Rough figures, taken from calculations and perturbed at random

| Formula | Symmetry | System | Functional | Result |
|---|---|---|---|---|
| baddeleyite-type hafnium oxide | - | Nb–In complex (Nb_{Hf}–In_{Hf}) | approximate HSE | donor level (+1/0) above Ev -0.26 eV |
| alpha-alumina | #167 | Zr–Zr complex (Zr_{Al}–Zr_{Al}) | approximate HSE | acceptor level (0/−1) above Ev 7.17 eV |